Rough figures, taken from calculations and perturbed at random.

Result for a pair made of H at an interstitial site and an O-on-Se substitution (H_i–O_Se) in 2H-tungsten diselenide, approximate HSE06 level, trap depth E_c − E_t (0/1+): 0.5 eV.
For a system consisting of a pair made of H at an interstitial site and H at an interstitial site (H_i–H_i) in 2H-tungsten diselenide, the approximate r²SCAN metastable trap level E_t − E_v (1+/2+) is about 1.1 eV.
For the trap level E_t − E_v (4-/2-) for a pair made of an O interstitial and a Si-on-Hf substitution (O_i–Si_Hf) in monoclinic HZO (HfZrO4) (Pc, an ordered alloy) (remark: some electrons of Si_Hf–O_i(-4) may be the host's own; Si_Hf–O_i(-4) may not be converged), the approximate r²SCAN value is 4.8 eV.
In approximate HSE06, the complex binding energy for Fermi energy at the conduction band edge (isolated defects minus complex) associated with a pair made of H at an interstitial site and a Ga-on-Sb antisite defect (H_i–Ga_Sb) in zinc-blende gallium antimonide (remark: the host may rearrange around H_i(-1)) is 1.18 eV.
For the Ru (20-21) grain boundary with S at interstitial site 1, the approximate r2SCAN (Ansatz, relaxing) mean segregation energy ΔE_seg per point defect is -1.32 eV.
[approximate r²SCAN] The ΔE relative to the closest pair (lowest found, q = -1, d = 3.91 Å) for C on O's site next to F on O's site in HfO2 (Pca21) is about 0.40 eV.
Checked the approximate r²SCAN activation energy for diffusion for Mo-vacancy-assisted migration of Mo-site Zr in cubic molybdenum (Mo) (Im-3m, bcc) and got about 4.3 eV.
With exchange and correlation described by approximate r2SCAN (Ansatz, on a learned potential's structure, coarse mesh), the mean segregation energy ΔE_seg per point defect for the Ru (11-22) grain boundary with C at interstitial site 1 is about -0.58 eV.
Entry for interfacial Sn occupying Al or Ga lattice sites in the Al0.25Ga0.75N/GaN(0001) heterostructure (2.85×10¹⁴ per cm²): approximate r²SCAN impurity segregation energy (interface minus bulk GaN) = 0.03 eV.
In this work, the ΔE relative to the closest pair (lowest found, q = -4, d = 4.05 Å) for a pair made of a Sr-on-Zr substitution and a C-on-O substitution (Sr_Zr–C_O) in monoclinic zirconia at the approximate r²SCAN level is about -0.7 eV.
For reference, the approximate r2SCAN+rVV10 interfacial work of separation for a hexagonal Hf2S (10-12)/monoclinic ScTaO4 (11-1) junction (remark: this method failed a lab check: work of separation) is 2.5 J/m².
Evaluating the free energy of solute segregation to grain boundaries for lead in aluminum at 800 K with approximate r²SCAN gives -0.89 eV.
This section concerns W on Hf's site next to a vacancy of O in HfZrO4 (Pc, an ordered alloy) (remark: some electrons of W_Hf–v_O(-4) may be the host's own; some electrons of W_Hf(-3) may be the host's own), whose complex binding energy for W_Hf³⁻ + V_O¹⁻ → (W_Hf–V_O)⁴⁻ (isolated defects minus complex) in approximate r²SCAN is about 1.14 eV.
Within the approximate r²SCAN approximation, the metastable trap level E_t − E_v (5+/6+) for a pair made of a Ta-on-Hf substitution and a C-on-O substitution (Ta_Hf–C_O) in monoclinic HZO (HfZrO4) (Pc, an ordered alloy) takes the value 0.48 eV.
